| formula | symmetry | theory | result |
|---|---|---|---|
| Sr$_{4}$Nb$_{3}$MoO$_{12}$ | Im-3m | ML-r2SCAN+U | free-carrier plasma frequency 2.80 eV |
| Th$_{6}$Zr$_{6}$Te$_{2}$Ir | P4/mmm | ML-DFT (r2SCAN) | free-carrier plasma frequency 3.58 eV |
| Zr8Ti3Nb6Cr3Tc6 | P4mm | ML-DFT (r2SCAN) | free-carrier plasma frequency 3.68 eV |
| Ge3LaIn2 | Pmc21 | ML-DFT (r2SCAN) | free-carrier plasma frequency 3.27 eV |
| CaPdGa$_{3}$ | Cmcm | ML-DFT (r2SCAN) | r2SCAN plasma frequency 4.55 eV |
| Pm$_{2}$Co$_{9}$Ag | P4/mmm | ML-DFT (r2SCAN) | free-carrier plasma frequency 3.34 eV |
| BaAuP | P6$_{3}$/mmc | ML-r2SCAN+rVV10 | free-carrier plasma frequency 1.04 eV |
| La$_{5}$Nb$_{2}$Sb$_{5}$O$_{7}$ | Cmcm | ML-DFT (r2SCAN) | free-carrier plasma frequency 2.72 eV |